Estimated by a model fitted to DFT

[ML-predicted r²SCAN+rVV10] Mo2N(100) (I41/amd) on Co2B(101) (I4/mcm): ideal work of separation = 3.91 J m-2